At the ML-DFT (r2SCAN) level, Bi3 La12 O28 Pa1 (C2/m) shows an energy separation to the next conduction band of 1.0 eV.

According to ML-r2SCAN+rVV10, Ga14 H15 N3 O1 S2 (P-1) has an energy separation to the next conduction band of 0.2 eV.

At the ML-r2SCAN+rVV10 level, Ag2 P1 Rb1 S4 (I222) shows an energy separation to the next conduction band of 1.5 eV.

At the ML-DFT (r2SCAN) level, Al10 Ca3 O20 Zr1 (C2/m) shows an energy separation to the next conduction band of 0.4 eV.

At the ML-r2SCAN+rVV10 level, Ba2 Fe7 Sb1 Sc1 Se13 (Cmc21) shows an energy separation to the next conduction band of 0.0 eV.

At the ML-DFT (r2SCAN) level, YAgSnS3 (C2/m) shows an energy separation to the next conduction band of 0.5 eV.

At the ML-r2SCAN+rVV10 level, Ba1 P1 Se4 Tl1 (P21/m) shows an energy separation to the next conduction band of 0.5 eV.

According to ML-r2SCAN+rVV10, GdLuSeSO (Cm) has an energy separation to the next conduction band of 0.3 eV.

At the ML-DFT (r2SCAN) level, F6 Li1 Mg1 Tl1 (P42nm) shows an energy separation to the next conduction band of 0.6 eV.

According to ML-r2SCAN+rVV10, C4H16Ga2N2Sb2Se7 (C2/c) has an energy separation to the next conduction band of 0.0 eV.

According to ML-r2SCAN+rVV10, As2 H1 (C2/m) has an energy separation to the next conduction band of 0.7 eV.

At the ML-r2SCAN+rVV10 level, Ni(HCl)2(AsCl6)2 (P-1) shows an energy separation to the next conduction band of 0.3 eV.

At the ML-r2SCAN+rVV10 level, C14H18F2O3Cr (P-1) shows an energy separation to the next conduction band of 0.0 eV.

According to ML-r2SCAN+rVV10, Ag1 In1 Se1 Te1 (Cc) has an energy separation to the next conduction band of 1.8 eV.

According to ML-r2SCAN+rVV10, C7H12O10SrS (P-1) has an energy separation to the next conduction band of 0.1 eV.

At the ML-DFT (r2SCAN) level, Cs3La(PO4)2 (P-3m1) shows an energy separation to the next conduction band of 0.0 eV.

According to ML-r2SCAN+rVV10, La6ZnGe2S14 (P3) has an energy separation to the next conduction band of 0.3 eV.

At the ML-DFT (r2SCAN) level, H5 Li7 Se1 (P6522) shows an energy separation to the next conduction band of 0.2 eV.

According to ML-r2SCAN+rVV10, Cd3 Se1 Te2 (P3m1) has an energy separation to the next conduction band of 1.4 eV.

At the ML-DFT (r2SCAN) level, Ag1 Au1 Ba1 F6 (C2) shows an energy separation to the next conduction band of 2.6 eV.

At the ML-r2SCAN+rVV10 level, H4 Hf2 O2 Rb2 S8 (P21/c) shows an energy separation to the next conduction band of 0.0 eV.

According to ML-DFT (r2SCAN), Ca2 Mg1 S5 Sn1 (Cmc21) has an energy separation to the next conduction band of 0.6 eV.

At the ML-r2SCAN+rVV10 level, K1 Rb1 Si1 Te3 (P-1) shows an energy separation to the next conduction band of 0.6 eV.

At the ML-DFT (r2SCAN) level, Ga1 O4 P1 (P-43m) shows an energy separation to the next conduction band of 2.3 eV.